Estimated by a model fitted to DFT

formula & space group & system & theory & remark & result \\
\hline
4H-silicon carbide & P6$_3$mc & Li$_\text{C}$-Pt$_\text{Si}$ complex & surrogate HSE06 & - & binding energy (positive if they attract) (between neutral defects) 2.67 eV \\
monoclinic hafnium oxide & P2$_1$/c & La$_\text{Hf}$-V$_\text{Hf}$ complex & estimated HSE06 & shallow levels aren't counted & transition level above valence band (-1/-3) 2.14 eV \\